Estimates for ideal, clean interfaces

We ran ML-estimated r²SCAN+rVV10 on RuAl(110) deposited on B-terminated aluminium diboride-structured ScB2(11−21) (remark: this method has passed no lab check, and failed one on pairs that react) and found that its work of separation is 4.19 J/m².
When P42/mnm IrO2(110) on Pmn21 Cu3AsS4(110) is calculated with ML-estimated r²SCAN+rVV10 (remark: this method failed a lab check: work of separation), the work of separation is 1.17 J/m².
When Fd-3m LaPt2(110) grown on Fm-3m HoS(100) is calculated with ML-estimated r²SCAN+rVV10, the work of separation is 1.96 J/m².
We ran ML-estimated r²SCAN+rVV10 on C2/m CuAl(001) on P-3m1 CaCd2Sb2(0001) (remark: this method failed a lab check: work of separation) and found that its work of separation is 1.57 J/m².